Surrogate-model predictions

At the ML-predicted r2SCAN+rVV10 level, Fm-3m Pt(111) on P63mc CdBr2(0001) [4H polytype] (remark: this method failed a lab check: work of separation) shows a work of separation of 0.46 J/m². According to ML-predicted r2SCAN+rVV10, the hexagonal AlB2(10-12)/face-centered cubic Au(110) interface has a work of separation of 2.67 J/m². According to ML-predicted r2SCAN+rVV10, the monoclinic ZrTe3(10-1)/D03-ordered Fe3Al(110) interface has a work of separation of 1.91 J/m². At the ML-predicted r2SCAN+rVV10 level, I4/mmm In(110) on P63/mmc Ti2AlN(0001) shows a work of separation of 2.98 J/m².